# Learned estimates of DFT results for known or invented materials

Compound  Space group  Functional  Elastic stiffness C11 [GPa]
TaNbMn  Imma  ML-r²SCAN  306
rhombohedral Tb2FeCo3  R-3m  ML-r²SCAN  163
Li7MgGa3Al4O15  C2/m  ML-r²SCAN  350
cubic P2NbCu  Fm-3m  ML-r²SCAN  245
monoclinic Ag2MgAs2S6  C2/c  ML-r²SCAN  89
orthorhombic K2HfO3  Pnma  ML-r²SCAN  101
rhombohedral Ba6Ca7Sn9Pt3Rh3  R3m  ML-r²SCAN  75
monoclinic Y2TiMnSi2C  Cm  ML-r²SCAN  203